Surrogate-model predictions for real and hypothetical materials (not calculations):

GaAgTe (P2<sub>1</sub>3) | ML-HSE06 hybrid DFT | normal-incidence reflectivity from ε<sub>∞</sub>: 0.413
C<sub>11</sub>H<sub>13</sub>OP<sub>4</sub>Br (P1) | ML-r2SCAN + SOC | valence-band spin splitting Δ<sub>v</sub>: 1.90 meV
Fm-3m ThGe(100) on Pm-3m TaIr3(110) | ML-r2SCAN+rVV10 | Φ(film) − Φ(substrate): -0.77 eV
Ir2MoZn (P4/mmm) | ML-r2SCAN meta-GGA | estimated E<sub>gap</sub> with SO coupling: 0.00 eV